tetragonal CrGaGeBiTe4O4 (No. 99)
functional: ML-r2SCAN+U
bulk modulus: 46.7 GPa

monolayer WSe2 on a HfSiS electrode
functional: ML-r2SCAN+rVV10 with HSE06 band edges
remark: this method failed a lab check
n-type Schottky barrier: 1.27 eV

AlN(0001) contacted by ScAg
functional: ML-r2SCAN with HSE06 band edges
remark: this method failed a lab check
n-type Schottky barrier: 2.94 eV

orthorhombic LaScO3 (lanthanum scandium oxide) (No. 62)
functional: ML-r²SCAN
static dielectric constant: 29.3

RbBiSiS4 (P21/c)
functional: ML-r2SCAN+rVV10
bulk modulus: 24.9 GPa

hexagonal Al5O7(OH) (No. 186), (10-11) slab
functional: ML-r²SCAN
ionization potential: 6.51 eV

Zr(0001)/Y2SiO5(001) interface
functional: ML-r2SCAN+rVV10 with HSE06 band edges
n-type Schottky barrier: 2.16 eV

crystalline Nb3Pt on amorphous Al2O3 with 4.5 O/nm² between them
functional: ML-r²SCAN
remark: a learned potential made the glass
unrelaxed interfacial separation energy per unit area: 2.57 J m⁻²

a-Te54Ge14Sb13Ga12Se7
functional: an ML model of a learned potential
mass density (ρ): 5.45 g cm⁻³

Ta4Nb3W (P4/mmm)
functional: ML-r²SCAN
shear modulus: 52 GPa

trigonal K2Na5F (potassium sodium fluoride) (No. 164)
functional: ML-r²SCAN
intraband plasma energy at the r2SCAN level: 4.52 eV

a-SnO2-ZnO-MgO (26 mol% ZnO and 18 mol% MgO, balance SnO2)
functional: ML-r2SCAN+rVV10
remark: a learned potential made the glass
mass density (ρ): 5.95 g cm⁻³